{"formula": "amorphous Si21Ge6Se47Te26", "xc": "ML-r2SCAN with HSE06's shift", "remark": "a learned potential made the glass; this method failed a lab check", "predicted Tauc bandgap Eg [eV]": 1.30}
{"formula": "film of Ba₀.₆Ge₀.₄O₁.₀₂N₀.₂₅ on 4H-SiC", "xc": "ML-r2SCAN with hybrid band edges", "remark": "a learned potential made the glass; this method failed a lab check", "electron tunneling barrier [eV]": -0.08}